Within ML-r2SCAN meta-GGA, Ca2 Ir1 O4 (P4/mmm) is found to have a hole effective mass in the ab plane of 2.7 m₀.

Ag1 F6 Pb1 Rb1 (P4$_{2}$nm) was studied in ML-r2SCAN meta-GGA, where its hole effective mass in the ab plane equals 7 m₀.